ML estimates for real and hypothetical materials (not first-principles results)

Formula	Space group	Case	Method	Result
CrMoCo	Fdd2	-	ML-r²SCAN	ω_p 2.5 eV
tantalum titanium carbide TaTi3C	Pnma	(100)-oriented surface	ML-r²SCAN	surface energy 2.4 J m⁻²